Rough figures, taken from calculations and perturbed at random

According to approximate HSE06, the Sn_Hf-W_Hf pair in monoclinic HfO2 has a binding energy of the +1 complex of -0.1 eV.